CaPN2 in R-3m, rhombohedral, neutral N-site vacancy (VN), under nitrogen-rich conditions; ML-DFT-r2SCAN; formation energy E_f: 2.0 eV